# Predictions of a model fitted to DFT for materials that may not exist

We ran ML-r2SCAN+rVV10 on Sc4Al3In9O24 (Pmm2) and found that its B_0 is 176 GPa.
We ran ML-DFT-r2SCAN on Ru5IrGa6 (Immm) and found that its B_0 is 229 GPa.
We ran ML-DFT-r2SCAN on magnesium gallium selenide (P-62c) and found that its B_0 is 33.6 GPa.
We ran ML-DFT-r2SCAN on Sr15Sn3As2Pd10 (I4/mmm) and found that its B_0 is 41.3 GPa.
When Mg2ZrTiIn2Ga2N8 (C2/m) is calculated with ML-DFT-r2SCAN, the B_0 is 186 GPa.
When Pd6MgZn2 (P4_2/mnm) is calculated with ML-DFT-r2SCAN, the B_0 is 155 GPa.
When Nb3In2 (I4/mmm) is calculated with ML-DFT-r2SCAN, the B_0 is 132 GPa.
We ran ML-DFT-r2SCAN on Ca2Y2Sn4Te9 (C2) and found that its B_0 is 37.4 GPa.
When GdTmTa2Fe14 (Cm) is calculated with ML-DFT-r2SCAN, the B_0 is 141 GPa.
When Bi2CuSnO6 (Fddd) is calculated with ML-r2SCAN+U, the B_0 is 120 GPa.
When Hf3Ni2Au3 (P-62m) is calculated with ML-DFT-r2SCAN, the B_0 is 164 GPa.
We ran ML-r2SCAN+rVV10 on C9H9N5O (P-1) and found that its B_0 is 14.3 GPa.
When CuMg2GeSe4 (P-3m1) is calculated with ML-DFT-r2SCAN, the B_0 is 62 GPa.
We ran ML-DFT-PBEsol on LaAgZnGe2 (I-4m2) and found that its B_0 is 87 GPa.
We ran ML-DFT-r2SCAN on Th4ZrN2 (Cmcm) and found that its B_0 is 97 GPa.
When Fe13Zn2Si4 (P4_2) is calculated with ML-DFT-r2SCAN, the B_0 is 163 GPa.